Values estimated by a neural network for known or invented materials (not first-principles results):

formula, symmetry, theory, result
MgIn2P4, #122, "ML-r²SCAN+rVV10, quasi-harmonic to first order", mean linear thermal expansion coefficient at 300 K from r2SCAN 5 10⁻⁶/K
CuGe2, #140, ML-r²SCAN, α_V/3 at 300 K 22 10⁻⁶/K